README: all listed values are machine-learned estimates of what the stated method would give and should not be cited as calculations or measurements. Some random noise has been added.

Applied to a pair of adjacent defects in bulk 2H-WSe2 comprising the Br-on-Se substitution and Pt substituting for W, ML-HSE06 gives the pair binding energy (energy of the isolated neutral defects minus that of the neutral pair) as about 1.9 eV.
For a system consisting of the F interstitial and the Pd_i defect side by side in silicon, the ML-HSE06 pairing energy (isolated neutral defects minus neutral pair, positive if bound) is about 0.4 eV.
For 3C-SiC containing the Cl_i defect and one S atom in place of a host C atom as nearest neighbours, we find the ML-HSE06 complex binding energy (sum of the two neutral formation energies minus that of the neutral pair) to be 1.51 eV.
For the neutral-pair binding energy (positive when the pair is more stable than its separate neutral parts) for anatase TiO2 with Si substituting for O sitting right next to the Ta-on-Ti substitution, the ML-HSE06 value is about 0.46 eV.
The attachment energy (one extra neutral interstitial joining a neutral cluster, positive if bound) that ML-HSE06 assigns to one S atom in an interstitial position attached to a vacancy whose nearest neighbours include one Sn in silicon is 4.34 eV.
